Machine-learning estimates, not calculations

With ML-estimated r²SCAN+rVV10, we obtain for Pmn2_1 tantalum iridium telluride (001) on top of C222_1 Y3TaO7 (110) (remark: this method failed a lab check: work of separation) a work of separation of 0.46 J/m2.
With ML-estimated r²SCAN+rVV10, we obtain for Pmmn copper germanide (001) on top of I4/mmm Ba2ZrS4 (001) (remark: this method failed a lab check: work of separation) a work of separation of 0.99 J/m2.
Calculations on Pm-3m LaCd (100) on top of P4/mbm V3B2 (100) with ML-estimated r²SCAN+rVV10 yield a work of separation of 2.94 J/m2.
Calculations on Pnma barium disilicate (100) on top of P-3m1 BaMg2As2 (0001) with ML-estimated r²SCAN+rVV10 yield a work of separation of 0.69 J/m2.
Calculations on Fm-3m copper (100) on top of R-3m PtCoO2 (11-20) with ML-estimated r²SCAN+rVV10 yield a work of separation of 2.35 J/m2.
Calculations on Fm-3m La(111) on P63/mmc Ti3SiC2(10-12) with ML-estimated r²SCAN+rVV10 yield a work of separation of 2.75 J/m2.
With ML-estimated r²SCAN+rVV10, we obtain for R-3m As(0001) on P63mc Ru7B3(0001) a work of separation of 2.66 J/m2.
With ML-estimated r²SCAN+rVV10, we obtain for Fm-3m Ir(111) on P21/m TaSe3(10-1) a work of separation of 1.01 J/m2.
Calculations on P63/mmc Re(0001) on Pbam Y4C5(010) with ML-estimated r²SCAN+rVV10 yield a work of separation of 3.83 J/m2.
With ML-estimated r²SCAN+rVV10, we obtain for R-3m LiPb (10-11) on top of P6_3/mmc vanadium aluminum carbide (0001) a work of separation of 2.81 J/m2.
With ML-estimated r²SCAN+rVV10, we obtain for R-3m lithium cobalt oxide (10-14) on top of Fd-3m magnesium aluminate (110) a work of separation of 1.28 J/m2.
Calculations on R-3m Bi(01-12) on F-43m LiZnP(110) with ML-estimated r²SCAN+rVV10 (remark: this method failed a lab check: work of separation) yield a work of separation of 0.5 J/m2.